Estimates for ideal, clean interfaces

Compound	Functional	Work of separation per unit area [J m-2]
P4/mmm NbIr(101) on P4/mmm CuAu(101)	ML-r2SCAN+rVV10	3.2
C2/m NbAs2(001) on P-31c Ti6O(10-10)	ML-r2SCAN+rVV10	4.45